crystal; functional; density [g/cm³]
aluminum silicon strontium oxynitride glass (Al₀.₅₃Si₀.₃₅Sr₀.₁₂O₁.₁₃₅N₀.₃₂); an ML model of a learned potential; 3.0